Surrogate-model predictions for real and hypothetical materials:

[ML-r2SCAN meta-GGA] Mg2P2O7 in P21/c: electronic part of the relative permittivity at the r²SCAN level = 2.58
[ML-HSE06 hybrid DFT] beta-YbBO3: optical permittivity ε_opt = 3.16
[ML-r2SCAN and r2SCAN+rVV10] Zn3Sb2P4 in I212121: optical permittivity ε_opt = 13.3
[ML-PBEsol+U] Ge2TiO4 in Fd-3m: optical permittivity ε_opt = 6.12
[ML-PBE0] GdBO3 in P-1: optical permittivity ε_opt = 3.26
[ML-r2SCAN meta-GGA] CdBeGe2N4 in I-4: electronic part of the relative permittivity at the r²SCAN level = 5.73
[ML-HSE06 hybrid DFT] MnMo2O7F in P2/c: optical permittivity ε_opt = 4.58
[ML-HSE06 hybrid DFT] BaSi2SnGeO9 in P-6c2: optical permittivity ε_opt = 2.92
[ML-r2SCAN meta-GGA] RbZrTeO3·3H2O in P31c: optical permittivity ε_opt = 3.05
[ML-r2SCAN meta-GGA] Cs2ZnSnO4 in I-4: optical permittivity ε_opt = 3.46
[ML-r2SCAN and HSE06] Gd2Zr2Se7 in Fd-3m: optical permittivity ε_opt = 9.3
[ML-r2SCAN meta-GGA] BeZnSi2As4 in Pc: electronic part of the relative permittivity at the r²SCAN level = 10.5